Surrogate-model predictions for materials that may not exist (not first-principles results).

| formula | space group | theory | imaginary part of the interband dielectric function at 1 eV |
|---|---|---|---|
| CsPdGa2 | R-3m | ML-r2SCAN+rVV10 | 12.7 |
| Zr₄Ga₂N | R-3m | ML-DFT (r2SCAN) | 27.5 |
| ErMnNbCdGe₄ | P-3m1 | ML-DFT (r2SCAN) | 31.4 |
| Ca₆Cu₂Sn | Immm | ML-DFT (r2SCAN) | 30.3 |
| YNiRuSi₂ | I-4m2 | ML-DFT (r2SCAN) | 33.6 |
| RhRu₂Sn₈ | C2/m | ML-DFT (r2SCAN) | 25.4 |
| CaCu₂Al₂ | I4/mmm | ML-DFT (r2SCAN) | 24.0 |
| La10Ni4TePd2 | P-4 | ML-DFT (r2SCAN) | 39.6 |
| Ti₄Ga₂PN | Cmcm | ML-DFT (r2SCAN) | 33.0 |
| Y12Sn2Ge3CSe6 | P2/m | ML-DFT (r2SCAN) | 8.6 |
| HoRhIn | Pnma | ML-DFT (r2SCAN) | 36.3 |
| Sc6Mg2Zn | I4/mmm | ML-DFT (r2SCAN) | 32.9 |
| V₈Al₃ | Immm | ML-DFT (r2SCAN) | 41.2 |
| Ba₆Mg₇ | R-3m | ML-DFT (r2SCAN) | 33.0 |
| GeNbCrFe | F-43m | ML-DFT (r2SCAN) | 20.9 |
| InRh₄Zn₂Si | P4/mmm | ML-DFT (r2SCAN) | 22.7 |
| Y₂MoAuC | P6₃/mmc | ML-DFT (r2SCAN) | 28.1 |
| Sr₆AlInOF | P4/mmm | ML-r2SCAN+rVV10 | 9.1 |
| HfTaMo₄ | Cmmm | ML-DFT (r2SCAN) | 38.0 |
| Sr₅Pd₆La₁₈ | Im-3 | ML-DFT (r2SCAN) | 37.1 |
| CoCu | P-6m2 | ML-DFT (r2SCAN) | 35.2 |
| Pd₆Cu₂Al | Fmmm | ML-DFT (r2SCAN) | 29.1 |
| Zn₃Bi₄Pd₆ | F-43m | ML-DFT (r2SCAN) | 39.0 |
| Ni₂₁Sn₂B₆ | Fm-3m | ML-DFT (r2SCAN) | 40.9 |
| Y₅Pd₂Te | I4/mcm | ML-DFT (r2SCAN) | 35.8 |
| SrLaMgSn2Ge2Ir3 | Pmmn | ML-DFT (r2SCAN) | 25.8 |
| Mg₂Ba₃In | Cmmm | ML-DFT (r2SCAN) | 23.1 |
| Ba₅Pt₂Ge | P-6m2 | ML-DFT (r2SCAN) | 18.5 |
| Mg₃RhBi | Pmma | ML-DFT (r2SCAN) | 20.9 |
| Sc₄Pd₅Pt₄ | I4/m | ML-DFT (r2SCAN) | 34.7 |
| Mg2Cu4Pd3Ru | Pnma | ML-DFT (r2SCAN) | 46.7 |
| Sr₃Pd₂As₉ | Immm | ML-DFT (r2SCAN) | 19.2 |